However they are worded, all statements below give machine-learned estimates of the named method's results, not calculations or measurements. Some random noise has been added.

The value we adopt for the ML-HSE06 interstitial binding energy (relative to the existing neutral cluster and a distant neutral interstitial, positive if bound) of the dopant-decorated vacancy Be3V in silicon after capturing an extra Fe atom between lattice sites is 2.16 eV.
Evaluating the binding energy (cost of moving the two defects far apart, all species neutral) for the first-neighbour pair formed by an extra Cu atom between lattice sites and the Au_Ge substitutional defect in Ge (Fd-3m) with ML-HSE06 gives about 1.2 eV.
ML-HSE06 predicts the pair binding energy (neutral charge states, negative if unbound) for one Hf atom in an interstitial position immediately neighbouring C at a site normally held by Si in Si to be 0.3 eV.
We report the ML-HSE06 interstitial trapping energy for a dopant-vacancy complex of composition PV in silicon with an interstitial Al atom attached (remark: all defects neutral) as 5.86 eV.
Property: attachment energy (one extra neutral interstitial joining a neutral cluster, positive if bound); system: a single Mo interstitial bound to a single Al3V defect in germanium; ML-HSE06 value: 2.5 eV.
Turning to one Fe atom in an interstitial position bound to the Si3V cluster in Ge (remark: all defects neutral), the ML-HSE06 stepwise interstitial binding energy amounts to 4.2 eV.
The value we adopt for the ML-HSE06 pair binding energy of a pair of adjacent defects in SiGe, ordered as zinc blende (the real alloy is random) comprising Au at a site normally held by Si and an interstitial Na atom (remark: all defects neutral) is 1.6 eV.
We consider a single N atom replacing Si as a nearest neighbour of a single Mn interstitial in SiGe, ordered as zinc blende (the real alloy is random), for which the ML-HSE06 binding energy (drop in energy from two distant neutral defects to one neutral pair) is 2.6 eV.
Turning to the nearest-neighbour pair of S occupying one Ge site and Re occupying one Si site in SiGe, the ML-HSE06 neutral complex binding energy amounts to 1.7 eV.
The ML-HSE06 functional places the pair stabilization energy (energy saved by combining two neutral defects into a neutral complex) for Na at an interstitial site immediately neighbouring a single Mn interstitial in SiGe, ordered as zinc blende (the real alloy is random) at about 1.1 eV.
Method: ML-HSE06; property: pair stabilization energy (energy saved by combining two neutral defects into a neutral complex); structure: Sc occupying one Si site adjacent to an extra Hf atom between lattice sites in SiGe, ordered as zinc blende (the real alloy is random); value: about 1.5 eV.
We consider the B_i defect added to a monovacancy with two P substituted in its first shell in germanium, for which the ML-HSE06 neutral-interstitial binding energy is 4.5 eV.
In this work, the binding energy (separated minus paired, all defects neutral) for a complex of interstitial Pt and the Pt-on-Ge substitution at nearest-neighbour separation in SiGe at the ML-HSE06 level is about 1.14 eV.
Method: ML-HSE06; property: pairwise binding energy; structure: substitutional Co directly beside the Co-on-Si substitution in silicon (remark: all defects neutral); value: 0.6 eV.
Note on Ca substituting for Si adjacent to the Se_Ge substitutional defect in SiGe (F-43m): defect-pair binding energy (all species neutral, positive for attraction) with ML-HSE06 is about 2.59 eV.
ML-HSE06 | a substitutional Zn atom and a single Co interstitial in adjacent positions in the germanium lattice | neutral complex binding energy | 1.22 eV
